These notes report only estimates from a machine-learned model of what the named methods would give, not calculations or measurements. Some random noise has been added.

For a system consisting of Ga occupying one Si site and Ca occupying one Si site in adjacent positions in the silicon lattice, the surrogate HSE06 neutral-state binding energy is about 0.7 eV.
The pair binding energy obtained with surrogate HSE06 for a pair of adjacent defects in SiGe comprising vanadium at an interstitial site and the Y-on-Ge substitution (remark: all defects neutral) is 2.2 eV.
Within surrogate HSE06, the stepwise interstitial binding energy for a complex of one vacancy and three Be on adjoining lattice sites in Si (Fd-3m) with an extra S atom between lattice sites attached (remark: all defects neutral) comes to 6.4 eV.
This section concerns the 1NN complex of Br substituting for Ge with the Co_i defect in SiGe, ordered as zinc blende (the real alloy is random), whose neutral complex binding energy in surrogate HSE06 is about 2.04 eV.
Question: For the first-neighbour pair formed by H occupying one Ge site and a single Al atom replacing Ge in SiGe, ordered as zinc blende (the real alloy is random), what is the defect-pair binding energy (all species neutral, positive for attraction) in surrogate HSE06? Answer: about 0.3 eV.
As for a pair of adjacent defects in SiGe (F-43m) comprising an extra vanadium atom between lattice sites and the vanadium interstitial, the defect-pair binding energy (all species neutral, positive for attraction) with surrogate HSE06 comes out at 1.2 eV.
Evaluating the pairwise binding energy for substitutional Mg on the Si site paired with Co at an interstitial site at nearest-neighbour distance in SiGe (remark: all defects neutral) with surrogate HSE06 gives 1.64 eV.
The surrogate HSE06 value of the binding energy (energy released when two neutral defects form a neutral pair) for the Ca_Si substitutional defect next to Cr at a site normally held by Ge in SiGe, ordered as zinc blende (the real alloy is random) is about 2.11 eV.
The binding energy obtained with surrogate HSE06 for an interstitial Cr atom and Sc at a site normally held by Si on neighbouring sites in SiGe, ordered as zinc blende (the real alloy is random) (remark: all defects neutral) is about 1.4 eV.
Density functional theory with surrogate HSE06 puts the defect-defect binding energy for Se on a host lattice site in the first coordination shell of one Te atom in place of a host Ge atom in Ge (remark: all defects neutral) at 1.81 eV.
With the surrogate HSE06 functional, the defect binding energy (pair and separate parts all uncharged, positive means bound) for the nearest-neighbour configuration of the Pt_Si substitutional defect and an extra Ta atom between lattice sites in SiGe (F-43m) works out to 1.67 eV.
In the case of a single Co interstitial immediately neighbouring an interstitial Ta atom in silicon, the pair dissociation energy (energy needed to split the neutral pair into isolated neutral defects) from surrogate HSE06 is 1.4 eV.
The surrogate HSE06 prediction for the pair binding energy of an extra Hf atom between lattice sites and In at a site normally held by Ge in adjacent positions in the SiGe, ordered as zinc blende (the real alloy is random) lattice (remark: all defects neutral) is about 1.9 eV.
Result for interstitial C attached to the dopant-decorated vacancy MgV in germanium, surrogate HSE06 level, capture energy (drop in energy on adding one neutral interstitial to the neutral cluster): 3.9 eV.
We report the surrogate HSE06 pair binding energy for germanium containing an extra Co atom between lattice sites and one Cl atom in place of a host Ge atom as nearest neighbours (remark: all defects neutral) as 1.5 eV.
